Output of a DFT surrogate for possibly hypothetical materials (not first-principles results)

Calculations on Sr₂BiAlN (P2₁/m) with ML-r2SCAN+rVV10 yield a plasma energy ħω_p of 2.73 eV.

With ML-r²SCAN, we obtain for a Ni₃Ba electrode on ZrO₂ (remark: a learned potential made the glass) an unrelaxed work of separation of 1.94 J m⁻².

Calculations on the (100) surface of K2SrBr4 (C2/m) with ML-r2SCAN+rVV10 yield a surface energy σ of 0.18 J m⁻².

Calculations on a RuB₂/6H-SiC (000-1) stack with ML-r2SCAN with HSE06 band edges (remark: this method failed a lab check) yield an n-type Schottky barrier of 1.00 eV.

Calculations on V₃B₄ (001) deposited on BaZnOS (010) with ML-r2SCAN+rVV10 (remark: this method failed a lab check) yield an ideal work of separation (W_sep) of 1.50 J m⁻².

With ML-r²SCAN, we obtain for the (110) surface plane of Pb₄La₂SnTe₉ (C2/m) a surface energy σ of 0.21 J m⁻².

With ML-r²SCAN, we obtain for the a-SiO₂/a-HfO₂ heterostructure with a ternary oxide interlayer of 50 cation% Ga and 50 cation% Sc at a cation sheet density of 3.6×10¹⁴ cm⁻² (remark: a learned potential made the glass; this method failed a lab check; the HfO2 is largely crystalline) a threshold voltage shift of -0.034 V.

Calculations on an YTaO₄/InP gate stack with ML-r2SCAN with hybrid band edges (remark: a learned potential made the glass; this method failed a lab check) yield a conduction band offset (insulator relative to the semiconductor) of 2.27 eV.

With an ML model of a dielectric-dependent hybrid + SOC, we obtain for Sr0.5Pb0.5TiO3/SrTiO3 on SrGeO3(001) (remark: this method failed a lab check) a valence band lineup (first layer measured from the second layer) of 1.07 eV.

Calculations on chalcopyrite ZnSiN₂ with ML-r²SCAN yield a static ε_r of 9.3.

With ML-r²SCAN, we obtain for CsPdCu₅P₂ (P4₂/ncm) a predicted band gap of 0.00 eV.

Calculations on RbThAgF7 (Fmm2) with ML-HSE yield a predicted band gap of 3.18 eV.